Estimated by a model fitted to DFT

t-ZrO2(001) covered by rhombohedral Ga2O3(01-12)
functional: surrogate r2SCAN+rVV10
work of separation: 2.39 J/m2

hexagonal TaSi2(10-11) covered by tetragonal PdHg(101)
functional: surrogate r2SCAN+rVV10
work of separation: 2.52 J/m2

P212121 GeF2(100) on P42/mmc PtS(112)
functional: surrogate r2SCAN+rVV10
work of separation: 1 J/m2

R-3m GeSb2Te4(0001) on P63/mmc MoTe2(0001)
functional: surrogate r2SCAN+rVV10
work of separation: 0.27 J/m2

ZrN(110) (rock salt type)/La(001) interface
functional: surrogate r2SCAN+rVV10
remark: this method has passed no lab check, and failed one on pairs that react
work of separation: 2.85 J/m2

hexagonal CdSe(10-10) covered by tetragonal NbPd3(101)
functional: surrogate r2SCAN+rVV10
remark: this method failed a lab check: work of separation
work of separation: 1.99 J/m2

Immm V3B4(001) on Pnma LaYO3(001)
functional: surrogate r2SCAN+rVV10
remark: this method failed a lab check: work of separation
work of separation: 2.22 J/m2

tetragonal Sr2TiO4(001) covered by orthorhombic PdSi(011)
functional: surrogate r2SCAN+rVV10
remark: this method failed a lab check: work of separation
work of separation: 1.18 J/m2

P-6m2 WC(10-10) on Fd-3m ZnGa2O4(100)
functional: surrogate r2SCAN+rVV10
remark: this method failed a lab check: work of separation
work of separation: 1.8 J/m2

P63/mmc Re(10-10) on R-3c Al2O3(01-12)
functional: surrogate r2SCAN+rVV10
remark: this method failed a lab check: work of separation
work of separation: 1.59 J/m2

SiC(110) (F-43m) covered by cubic HfN(100)
functional: surrogate r2SCAN+rVV10
remark: this method failed a lab check: work of separation
work of separation: 2.79 J/m2

R-3m Y2C(0001) on R-3 BaSnF6(11-20)
functional: surrogate r2SCAN+rVV10
remark: this method failed a lab check: work of separation
work of separation: 4.06 J/m2

Fd-3m TiW(100) [bcc (100)] on Cmcm NbB(111)
functional: surrogate r2SCAN+rVV10
work of separation: 4.75 J/m2

SrO(110) (rock salt type)/Al(111) interface
functional: surrogate r2SCAN+rVV10
remark: this method failed a lab check: a work of adhesion's change between two substrates
work of separation: 1.61 J/m2

hexagonal BaAgSb(10-10) covered by face-centered cubic Ni(100)
functional: surrogate r2SCAN+rVV10
remark: this method failed a lab check: work of separation
work of separation: 1.57 J/m2

triclinic Mg2V2O7(001) covered by tetragonal ZrSiSe(001)
functional: surrogate r2SCAN+rVV10
remark: this method failed a lab check: work of separation
work of separation: 0.31 J/m2

trigonal Ta2C(0001) covered by hexagonal Hf5Si3(10-10)
functional: surrogate r2SCAN+rVV10
work of separation: 4.86 J/m2

I-42d SiO2(001) on Pnma P2O5(100)
functional: surrogate r2SCAN+rVV10
work of separation: 0.76 J/m2

tetragonal Bi2O2Se(112) covered by bct In(001)
functional: surrogate r2SCAN+rVV10
remark: this method failed a lab check: work of separation
work of separation: 0.8 J/m2

hexagonal Na3P(0001) covered by trigonal HfSe2(0001)
functional: surrogate r2SCAN+rVV10
work of separation: 0.51 J/m2

YF3(111) (β-YF3 type)/Ga(010) interface
functional: surrogate r2SCAN+rVV10
remark: this method failed a lab check: a work of adhesion's change between two substrates
work of separation: 0.44 J/m2

hexagonal Ta2GaC(0001) covered by tetragonal Pt2Si(101)
functional: surrogate r2SCAN+rVV10
work of separation: 4.18 J/m2

cubic ThN(100) covered by α-W(100)
functional: surrogate r2SCAN+rVV10
work of separation: 3.11 J/m2

monoclinic Ni5Ge3(100) covered by cubic V3Sb(111)
functional: surrogate r2SCAN+rVV10
work of separation: 4.33 J/m2